Surrogate-model predictions

Mg(0001) on MgTiO3(10−14) (ilmenite structure) | estimated r2SCAN+rVV10 (remark: this method failed a lab check: a work of adhesion's change between two substrates) | work of separation W_sep: 0.9 J m-2
L12 NbIr₃ (100) on orthorhombic TaNi₃ (010) | estimated r2SCAN+rVV10 | work of separation W_sep: 5.22 J m-2
C15 YRh₂ (111) on monoclinic NbSb₂ (101̄) | estimated r2SCAN+rVV10 | work of separation W_sep: 2.57 J m-2
cubic Ir (100) on orthorhombic BaPd (111) | estimated r2SCAN+rVV10 | work of separation W_sep: 2.95 J m-2
Pm-3m HoHg(110) on I4/mmm NbPd3(112) | estimated r2SCAN+rVV10 | work of separation W_sep: 3.04 J m-2
Ca (001) in contact with TaSi₂ (101̄1) | estimated r2SCAN+rVV10 (remark: this method has passed no lab check, and failed one on pairs that react) | work of separation W_sep: 2.05 J m-2
cubic YMg (100) on orthorhombic K₂Se₃ (110) | estimated r2SCAN+rVV10 (remark: this method failed a lab check: work of separation) | work of separation W_sep: 3.47 J m-2
cubic CsPbCl₃ (100) on tetragonal SrO₂ (001) | estimated r2SCAN+rVV10 | work of separation W_sep: 0.38 J m-2
orthorhombic HfSi₂ (010) on cubic InP (100) | estimated r2SCAN+rVV10 (remark: this method failed a lab check: work of separation) | work of separation W_sep: 2.41 J m-2
γ′-Cu₃Al (021) on cubic Co₂MnGa (100) | estimated r2SCAN+rVV10 | work of separation W_sep: 3.67 J m-2
orthorhombic NiGe (001) on cubic Li₂Te (110) | estimated r2SCAN+rVV10 (remark: this method failed a lab check: work of separation) | work of separation W_sep: 0.64 J m-2
CuAu(101) on SiO2(111) (α-cristobalite structure) | estimated r2SCAN+rVV10 (remark: this method failed a lab check: a work of adhesion's change between two substrates) | work of separation W_sep: 0.51 J m-2